Estimates for ideal, clean interfaces

LuVO4(100) deposited on K2O(110)
functional: surrogate r2SCAN+rVV10
work of separation: 1.2 J/m²

ZrB2(11-20) deposited on TaS2(0001)
functional: surrogate r2SCAN+rVV10
work of separation: 1.5 J/m²

PrOCl(001) deposited on KF(100)
functional: surrogate r2SCAN+rVV10
work of separation: 0.2 J/m²

hexagonal CdSe(10-10) deposited on rhombohedral MoS2(0001)
functional: surrogate r2SCAN+rVV10
work of separation: 0.3 J/m²

FeNi3(111) deposited on cubic C(100)
functional: surrogate r2SCAN+rVV10
remark: this method failed a lab check: work of separation
work of separation: 4.1 J/m²

TaB(111) deposited on Bi(0001)
functional: surrogate r2SCAN+rVV10
work of separation: 1.4 J/m²

TiSi2(001) [Fddd] deposited on TaP(001)
functional: surrogate r2SCAN+rVV10
work of separation: 4.6 J/m²

In(110) deposited on Li2PdO2(001)
functional: surrogate r2SCAN+rVV10
remark: this method failed a lab check: work of separation
work of separation: 0.5 J/m²

Au(110) deposited on RbO(001)
functional: surrogate r2SCAN+rVV10
remark: this method failed a lab check: work of separation
work of separation: 0.6 J/m²

Sb(0001) deposited on ZrS(001)
functional: surrogate r2SCAN+rVV10
work of separation: 0.5 J/m²

Ca(100) deposited on tetragonal GeO2(100)
functional: surrogate r2SCAN+rVV10
remark: this method failed a lab check: work of separation
work of separation: 2.6 J/m²

P4/mmm NbRu(111) on Fm-3m Au(110)
functional: surrogate r2SCAN+rVV10
work of separation: 3.9 J/m²

P63/mmc NiSb(10-10) on Fm-3m RbBr(100)
functional: surrogate r2SCAN+rVV10
remark: this method failed a lab check: work of separation
work of separation: 0.2 J/m²

Ni3P(110) deposited on KDyS2(10-14)
functional: surrogate r2SCAN+rVV10
remark: this method failed a lab check: work of separation
work of separation: 1 J/m²

Ta2B(101) (CuAl2 type) covered by Pd(111)
functional: surrogate r2SCAN+rVV10
remark: this method has passed no lab check, and failed one on pairs that react
work of separation: 4.9 J/m²

I4/mcm CoSn2(101) on P-3m1 AgScSe2(10-10)
functional: surrogate r2SCAN+rVV10
remark: this method failed a lab check: work of separation
work of separation: 0.8 J/m²